These calculated values have been blurred a little, so none is exact.

The approximate DFT (r2SCAN) number for the metastable transition level above valence band (+4/+3) of substitutional N on the O site in rutile SnO2 (P42/mnm, no. 136) (remark: N_O(+4) may not be converged; the host may rearrange around N_O(+4)) is about 0.39 eV.
For reference, the approximate DFT (r2SCAN) upper bound on the migration barrier (in all three dimensions) for F_i diffusion in polar orthorhombic HfO2 (Pca21, no. 29, q = -1) is about 2.37 eV.
For Al replacing Ge or Si at the interface between Si0.5Ge0.5 and the Si(111) substrate (sheet concentration of 1.95×10¹⁴ atoms/cm²) (remark: the alloy is an ordered stand-in), approximate DFT (r2SCAN) gives the partition energy (inside Si0.5Ge0.5 less inside Si) as -0.23 eV.
Based on approximate LDA (Quantum ESPRESSO, on a learned potential's structure), the segregation energy per defect for the Σ11(113) boundary of iridium with C solute in interstice 1 is estimated at -0.09 eV.
For Si (110) with a PdSi overlayer, with interfacial Zn (remark: this method failed its lab check), the hole barrier expected from approximate r2SCAN with HSE06 band edges is about 0.09 eV.
For vacancy-mediated C diffusion on the N sublattice in orthorhombic Si2N2O (Cmc21, no. 36, q = 0), the migration barrier (along [0 0 1]) expected from approximate DFT (r2SCAN) is 5.27 eV.
At the approximate DFT (r2SCAN) level, the segregation energy (from the interior of AlN) for the Be-on-Al or Be-on-Ga substitutional defect at the interface of AlN on (0001) GaN (sheet concentration of 2.85×10¹⁴ atoms/cm²) is -0.5 eV.
For substitutional P on the Si site next to substitutional Mg on the Si site in 4H-SiC, approximate hybrid DFT (HSE06) gives the binding energy (positive if they attract) (between neutral defects) as about 2.6 eV.
The predicted work of separation for P4/mmm PdHg(110) on Pnma Sb2Se3(100) (remark: this method failed a lab check: work of separation), using approximate r2SCAN+rVV10, is about 0.36 J/m².
